Estimates from a network trained on simulations:

ML-r²SCAN+rVV10 run on Zn₀.₅₉Ta₀.₄₁Ox glass (remark: a learned potential made the glass) finished: mass density = 6.97 g/cm³
ML-HSE06 with spin–orbit coupling run on Al₀.₇₅Ga₀.₂₅As₀.₂₅Sb₀.₇₅/AlAs₀.₅Sb₀.₅ interface on a (110) InAs substrate (remark: this method failed a lab check) finished: CBO (AlAs₀.₅Sb₀.₅ − Al₀.₇₅Ga₀.₂₅As₀.₂₅Sb₀.₇₅) = -0.16 eV